# Neural-network predictions (not first-principles results)

When Ca₂ScTaN₄ in #2 is calculated with ML-DFT (r2SCAN), the bulk modulus is 170 GPa. We ran ML-r²SCAN+rVV10 with HSE06 band edges on sodium bismuthate (0001) (R3̄) covered by Nb₃Pt(110) (Pm3̄n) (remark: this method failed a lab check) and found that its electron barrier is -0.74 eV. When RbBrCl₄ in #15 is calculated with ML-r²SCAN+rVV10, the electron effective mass is 3.0 m_e. When TiFeCu₆ in #123 is calculated with ML-DFT (r2SCAN), the bulk modulus is 157 GPa. When magnesium at the zinc position in CdZn₃Se₄ in #215 is calculated with ML-hybrid DFT (HSE06) (remark: further charges may be stable), the transition level above valence band (+1/0) is 0.01 eV. When Pd₅Pt₂Au₅ in #12 is calculated with ML-DFT (r2SCAN), the plasma frequency is 4.83 eV. When amorphous Ca₀.₈₂Al₀.₁₂Y₀.₀₆Ox is calculated with ML-r²SCAN with HSE06's shift (remark: a learned potential made the glass; this method failed a lab check), the estimated Tauc gap is 4.60 eV. We ran ML-r²SCAN+rVV10 on amorphous Si76Co24 oxynitride with 73% N (remark: a learned potential made the glass) and found that its formation energy is -1.36 eV/atom.